ML estimates (not first-principles results).

compound  symmetry  system  theory  remark  E_CBM - E(+/0) [eV]
orthorhombic CdHgS₂  Pmn2₁  substitutional Bi impurity at the S site (Bi_S)  ML-r2SCAN+rVV10 with HSE06 band edges  further charges may be stable  0.38
cubic Al₃GaP₄  P4̄3m  substitutional Si impurity at the Ga site (Si_Ga)  ML-HSE06  further charges may be stable  0.07
cubic MgSe₄Zn₃  P4̄3m  substitutional Cr impurity at the Zn site (Cr_Zn)  ML-r2SCAN with HSE06 band edges  further charges may be stable  1.96
rhombohedral Sb₃ScTe₆  R3̄m  substitutional vanadium impurity at the Sc site  ML-r2SCAN+rVV10 with HSE06 band edges  further charges may be stable  1.12
tetragonal AlAs₄CuSi₂  I4̄  As antisite on the Si site (As_Si)  ML-HSE06  further charges may be stable  0.49
monoclinic Ga₄O₉Sc₂  P2₁/c  Sc vacancy (V_Sc)  ML-r2SCAN with HSE06 band edges  further charges may be stable  3.67
hexagonal Al₄C₄Si  -  substitutional Ti impurity at the Al site (Ti_Al)  ML-HSE06  further charges may be stable  0.06
K2PuSbS4  P2/m  interstitial Cu  ML-DD-RSH-CAM  further charges may be stable  0.62